Read every value below as a machine-learned estimate of what the stated method would give, not as a calculation or measurement. Some random noise has been added.

We consider Cl at an interstitial site at an interface site in the HfRh3/Si(110) stack (remark: an idealized interface), for which the ML-estimated r2SCAN segregation energy (dopant energy at the best interface site minus that inside the semiconductor) is -3.33 eV.
ML-estimated r2SCAN interface segregation energy (lowest-energy interface site minus semiconductor bulk site) for N occupying one Si site at the interface that Si(111) forms with Zr (remark: an idealized interface): -2.74 eV.
For the Ta_i defect in the interfacial region of Rh2Si/Si(111) (remark: an idealized interface), the ML-estimated r2SCAN segregation energy (dopant energy at the best interface site minus that inside the semiconductor) is -3.1 eV.
System: substitutional P on the Ge site at an interface site in the RhSi/Ge(001) stack (remark: an idealized interface); functional: ML-estimated r2SCAN; segregation energy (energy change on moving the dopant from inside the semiconductor to its most stable interface site): -1.3 eV.
Estimated interfacial dopant segregation energy for substitutional As on the Si site at an interface site in the Pt2Si/Si(110) stack (remark: an idealized interface) (ML-estimated r2SCAN): about -0.69 eV.
With exchange and correlation described by ML-estimated r2SCAN, the energy of segregation (dopant at the optimal interface site minus dopant in the semiconductor) for an interstitial Mn atom at the buried interface of HfRu-covered Si(110) (remark: an idealized interface) is -2.9 eV.
The dopant segregation energy (best interface site relative to the semiconductor interior, negative if the interface is preferred) for an interface between V and Ge(001) containing the As-on-Ge substitution (remark: an idealized interface), according to ML-estimated r2SCAN, is -1.5 eV.
Q: What is the ML-estimated r2SCAN interface segregation energy for an extra Zr atom between lattice sites at an interface site in the ZrGe (FeB type)/SiGe(110) stack (remark: an idealized interface)? A: about -1.30 eV.
If ML-estimated r2SCAN is used for the N_i defect at the amorphous Tm0.9Zn0.1O1.45/Ge(001) interface (remark: an idealized interface; a learned potential made the glass), the resulting segregation energy per dopant atom is -0.5 eV.
The value we adopt for the ML-estimated r2SCAN dopant segregation energy (positive if the dopant prefers the semiconductor interior to every interface site) of interstitial H at the junction of CuGa2 and Si(111) (remark: an idealized interface) is about -0.5 eV.
In the ML-estimated r2SCAN description of the Bi_Si substitutional defect at the Cd/Si(001) interface (remark: an idealized interface), the segregation energy (dopant energy at the best interface site minus that inside the semiconductor) is -1.97 eV.
